| compound | space group | theory | r2SCAN band gap with spin-orbit coupling [eV] |
|---|---|---|---|
| orthorhombic Cs2S3 | No. 36 | ML-r2SCAN+SOC | 1.6 |